Estimated by a model fitted to DFT

When the oxygen vacancy adjacent to an antimony substitutional on indium (V_O–Sb_In) in IGZO (space group P2/m) (ordered alloy) is calculated with surrogate HSE06 (remark: shallow levels aren't counted), the transition level above valence band (+4/+2) is 1.62 eV. We ran surrogate HSE06 on a vanadium interstitial defect adjacent to an iron interstitial defect in silicon-I (remark: shallow levels aren't counted) and found that its transition level above valence band (+1/0) is 0.89 eV. We ran surrogate HSE06 on a chromium interstitial defect adjacent to an aluminum substitutional on hafnium (Cr_i–Al_Hf) in monoclinic hafnia (space group P2_1/c) (remark: shallow levels aren't counted) and found that its transition level above valence band (+1/0) is 3.21 eV. We ran ML-HSE06 on a fluorine interstitial defect adjacent to a tin substitutional (F_i–Sn_C) in diamond (carbon) (remark: shallow levels aren't counted) and found that its transition level above valence band (0/-1) is 1 eV. When C on O's site next to Se on O's site in monoclinic ZrO2 (space group P21/c) is calculated with surrogate HSE06 (remark: shallow levels aren't counted), the transition level above valence band (+4/+2) is 2.68 eV. When a titanium substitutional on lanthanum adjacent to a molybdenum substitutional on lanthanum (Ti_La–Mo_La) in rhombohedral LAO (space group R-3c) is calculated with ML-HSE06 (remark: shallow levels aren't counted), the transition level above valence band (+1/0) is 3.4 eV. When a strontium substitutional on silicon adjacent to a silver substitutional on silicon (Sr_Si–Ag_Si) in β-silicon nitride is calculated with surrogate HSE06 (remark: shallow levels aren't counted), the transition level above valence band (-4/-5) is 3.73 eV. We ran ML-HSE06 on a tin substitutional on molybdenum adjacent to a carbon substitutional on sulfur (Sn_Mo–C_S) in molybdenite (molybdenum disulphide) (space group P6_3/mmc) (remark: shallow levels aren't counted) and found that its transition level above valence band (-1/-2) is 0.81 eV.